Learned estimates of DFT results for real and hypothetical materials.

At the ML model of a dielectric-dependent hybrid with spin–orbit coupling level, a β-AlxIn1−xGaO3 (x = 0.75)/β-Al0.75In0.5Ga0.75O3 heterostructure, pseudomorphic on β-Al0.25Ga1.75O3(001) (remark: this method failed a lab check) shows a VBM of β-Al0.75In0.25GaO3 relative to β-Al0.75In0.5Ga0.75O3 of -0.17 eV.
According to an ML model of a dielectric-dependent hybrid with spin–orbit coupling, a KxAg1−xNbO3 (x = 0.5)/LaGaO3 heterostructure, pseudomorphic on Na0.5Ag0.5SbO3(001) (remark: this method failed a lab check) has a VBM of K0.5Ag0.5NbO3 relative to LaGaO3 of 0.63 eV.
At the ML model of a dielectric-dependent hybrid with spin–orbit coupling level, a SrHfxTi1−xO3 (x = 0.25)/SrZrxHf1−xO3 (x = 0.75) heterostructure, pseudomorphic on K0.5Ag0.5NbO3(001) (remark: this method failed a lab check) shows a VBM of SrHf0.25Ti0.75O3 relative to SrZr0.75Hf0.25O3 of 0.59 eV.
At the ML model of a dielectric-dependent hybrid with spin–orbit coupling level, La0.5Bi0.5Al0.25Sc0.75O3/LaAl0.5Sc0.5O3 on SrTiO3(001) (remark: this method failed a lab check) shows a VBM of La0.5Bi0.5Al0.25Sc0.75O3 relative to LaAl0.5Sc0.5O3 of 0.97 eV.
At the ML model of a dielectric-dependent hybrid with spin–orbit coupling level, a KNbO3/SrZrO3 heterostructure, pseudomorphic on Ba0.5Sr0.5TiO3(001) (remark: this method failed a lab check) shows a VBM of KNbO3 relative to SrZrO3 of 0.42 eV.
According to an ML model of a dielectric-dependent hybrid with spin–orbit coupling, a PbSnO3/KTaxNb1−xO3 (x = 0.75) heterostructure, pseudomorphic on La0.5Bi0.5ScO3(001) (remark: this method failed a lab check) has a VBM of PbSnO3 relative to KTa0.75Nb0.25O3 of 0.46 eV.
At the ML model of a dielectric-dependent hybrid with spin–orbit coupling level, a β-Al0.75In0.5Ga0.75O3/β-(AlxGa1−x)2O3 (x = 0.125) heterostructure, pseudomorphic on β-Al1.5Ga0.5O3(001) (remark: this method failed a lab check) shows a VBM of β-Al0.75In0.5Ga0.75O3 relative to β-Al0.25Ga1.75O3 of 0.22 eV.
According to an ML model of a dielectric-dependent hybrid with spin–orbit coupling, an AgNbO3/PbSnO3 heterostructure, pseudomorphic on Sr0.5Ca0.5Zr0.5Ti0.5O3(001) (remark: this method failed a lab check) has a VBM of AgNbO3 relative to PbSnO3 of 0.31 eV.
At the ML model of a dielectric-dependent hybrid with spin–orbit coupling level, NaSbO3/NaTa0.5Sb0.5O3 on GdScO3(001) (remark: this method failed a lab check) shows a VBM of NaSbO3 relative to NaTa0.5Sb0.5O3 of -0.10 eV.
According to an ML model of a dielectric-dependent hybrid with spin–orbit coupling, a CaSnO3/PbSnO3 heterostructure, pseudomorphic on KNbO3(001) (remark: this method failed a lab check) has a VBM of CaSnO3 relative to PbSnO3 of -1.27 eV.
According to an ML model of a dielectric-dependent hybrid with spin–orbit coupling, PbZr0.25Ti0.75O3/CaHfO3 on PbZr0.25Ti0.75O3(001) (remark: this method failed a lab check) has a VBM of PbZr0.25Ti0.75O3 relative to CaHfO3 of 1.34 eV.
According to an ML model of a dielectric-dependent hybrid with spin–orbit coupling, KTa0.5Nb0.5O3/NaSbO3 on YInO3(001) (remark: this method failed a lab check) has a VBM of KTa0.5Nb0.5O3 relative to NaSbO3 of 0.51 eV.
At the ML model of a dielectric-dependent hybrid with spin–orbit coupling level, LaYO3/BaZr0.75Hf0.25O3 on PbHfO3(001) (remark: this method failed a lab check) shows a VBM of LaYO3 relative to BaZr0.75Hf0.25O3 of 0.29 eV.
According to an ML model of a dielectric-dependent hybrid with spin–orbit coupling, a SrHfO3/CaZrO3 heterostructure, pseudomorphic on BaSnO3(001) (remark: this method failed a lab check) has a VBM of SrHfO3 relative to CaZrO3 of -0.06 eV.
According to an ML model of a dielectric-dependent hybrid with spin–orbit coupling, a KxAg1−xTaO3 (x = 0.5)/LaAlxSc1−xO3 (x = 0.25) heterostructure, pseudomorphic on NaNbO3(001) (remark: this method failed a lab check) has a VBM of K0.5Ag0.5TaO3 relative to LaAl0.25Sc0.75O3 of 0.24 eV.
At the ML model of a dielectric-dependent hybrid with spin–orbit coupling level, a β-AlGaO3/β-(InxGa1−x)2O3 (x = 0.125) heterostructure, pseudomorphic on β-In0.5Ga1.5O3(001) (remark: this method failed a lab check) shows a VBM of β-AlGaO3 relative to β-In0.25Ga1.75O3 of -0.04 eV.